At the ML-r²SCAN level, Mg₂AgIr₂Pt₂Au [P4/mmm] shows a 400–700 nm absorption cross section per volume of a sphere in water in the small-particle limit of 16.4 μm²/μm³. At the ML-r²SCAN level, Zn₃MoO₅ [P3] shows an energy of the lowest non-ferromagnetic order relative to the ferromagnetic state of -10 meV per magnetic atom. According to ML-r²SCAN, Cr2Au7 [P-62m] has a transport spin polarization P_t of 14 %. At the ML-r²SCAN+rVV10 level, Te₁₆Pd₃Pt₉ [F4̄3m] shows a reflectivity at 633 nm of 51.9 %.